Estimated by a model fitted to DFT

surrogate r2SCAN+rVV10 run on BaTe₃(100) [P4̄2₁m] with a BiTi₈O₇(010) [Cmmm] overlayer (remark: this method failed a lab check: work of separation) finished: work of separation (WoS) = 1.17 J m⁻²
surrogate r2SCAN+rVV10 run on P63/mmc BN(0001) on Pnma BaBr2(001) finished: work of separation (WoS) = 0.32 J m⁻²
surrogate r2SCAN+rVV10 run on Au₂O₃(110) [Fdd2] with a Pb₂ZrTiO₆(110) [I4mm] [perovskite (100)] overlayer finished: work of separation (WoS) = 1.91 J m⁻²
surrogate r2SCAN+rVV10 run on AlF₃(101̄1) [R3̄c] with a Ru(0001) [P6₃/mmc] overlayer (remark: this method failed a lab check: work of separation) finished: work of separation (WoS) = 0.63 J m⁻²
surrogate r2SCAN+rVV10 run on CoPt(001) [P4/mmm] with a NdPt₂(111) [Fd3̄m] overlayer finished: work of separation (WoS) = 4.24 J m⁻²
surrogate r2SCAN+rVV10 run on Pm-3m FeRh(111) on Fm-3m La(111) finished: work of separation (WoS) = 3.22 J m⁻²
surrogate r2SCAN+rVV10 run on HfSi(210) [Pnma] with a Pt(100) [Fm3̄m] overlayer finished: work of separation (WoS) = 4.94 J m⁻²
surrogate r2SCAN+rVV10 run on Cs₂HgO₂(110) [I4/mmm] with a Ba₂TiO₄(001) [P2₁/c] overlayer finished: work of separation (WoS) = 0.64 J m⁻²
surrogate r2SCAN+rVV10 run on F-43m ZnS(110) on Pnma YFeO3(110) finished: work of separation (WoS) = 0.83 J m⁻²
surrogate r2SCAN+rVV10 run on Fm-3m YH2(111) on C2/m TaAs2(20-1) finished: work of separation (WoS) = 2.1 J m⁻²
surrogate r2SCAN+rVV10 run on YSi(001) [Cmcm] with a PdTe₂(0001) [P3̄m1] overlayer finished: work of separation (WoS) = 1.38 J m⁻²
surrogate r2SCAN+rVV10 run on P4/nmm Bi2OS2(001) on I-43m Ca4Al6O13(100) finished: work of separation (WoS) = 0.6 J m⁻²
surrogate r2SCAN+rVV10 run on CaWO₄(001) [I4₁/a] with an YB₁₂(100) [Fm3̄m] overlayer (remark: this method failed a lab check: work of separation) finished: work of separation (WoS) = 1.45 J m⁻²
surrogate r2SCAN+rVV10 run on HfN(100) [Fm3̄m] with a MgPd(111) [Pm3̄m] overlayer finished: work of separation (WoS) = 2.33 J m⁻²
surrogate r2SCAN+rVV10 run on Re(101̄0) [P6₃/mmc] with a NbTe₄(111) [P4/mcc] overlayer finished: work of separation (WoS) = 2.83 J m⁻²
surrogate r2SCAN+rVV10 run on V₃Sn(110) [Pm3̄n] with a ThN(100) [Fm3̄m] overlayer finished: work of separation (WoS) = 3.02 J m⁻²
surrogate r2SCAN+rVV10 run on Cu₂HgSiTe₄(001) [I4̄2m] with a NbO(100) [Pm3̄m] overlayer (remark: this method failed a lab check: work of separation) finished: work of separation (WoS) = 2.78 J m⁻²
surrogate r2SCAN+rVV10 run on Cu₂WS₄(001) [I4̄2m] with a BaSrTi₂O₆(100) [I4mm] [perovskite (110)] overlayer finished: work of separation (WoS) = 0.34 J m⁻²
surrogate r2SCAN+rVV10 run on Al(111) [Fm3̄m] with an YGe(111) [Cmcm] overlayer finished: work of separation (WoS) = 1.65 J m⁻²
surrogate r2SCAN+rVV10 run on NdSF(001) [P4/nmm] with a ZnIn₂Se₄(100) [I4̄] overlayer finished: work of separation (WoS) = 0.3 J m⁻²
surrogate r2SCAN+rVV10 run on Na₄OI₂(001) [I4/mmm] with an Au(111) [Fm3̄m] overlayer (remark: this method failed a lab check: work of separation) finished: work of separation (WoS) = 0.45 J m⁻²
surrogate r2SCAN+rVV10 run on LaCuO₂(011̄2) [R3̄m] with a ZnSe₂(100) [Pa3̄] overlayer finished: work of separation (WoS) = 0.49 J m⁻²
surrogate r2SCAN+rVV10 run on BaZnF₄(010) [Cmc2₁] with a BaSnO₃(100) [Pm3̄m] overlayer finished: work of separation (WoS) = 1.02 J m⁻²
surrogate r2SCAN+rVV10 run on CuZn(110) on AlF3(10−10) (rhombohedral trifluoride structure) (remark: this method failed a lab check: a work of adhesion's change between two substrates) finished: interfacial cleavage energy = 0.22 J m⁻²